Estimated by a model fitted to DFT

At the surrogate HSE06 level, substitutional Fe on the Hf sublattice paired with a H interstitial in o-HfO2 (space group Pca21) shows a fixed-charge binding energy (q = +1) of 0.28 eV.
According to estimated HSE06, the Ni_Zr-Zn_Zr pair in monoclinic ZrO2 (space group P21/c) has a binding energy (positive if they attract) (between neutral defects) of 0.99 eV.
According to ML-HSE06, a defect pair of a Zn atom occupying a Ga lattice site and vanadium in an interstitial position in wurtzite GaN has a pairing energy (> 0 is attractive) for neutral pair from neutral constituents of 3.57 eV.
According to surrogate HSE06, a complex of substitutional Cl on the C sublattice and N replacing a Si atom in 3C-SiC has a binding energy, neutral complex from neutral partners of 3.04 eV.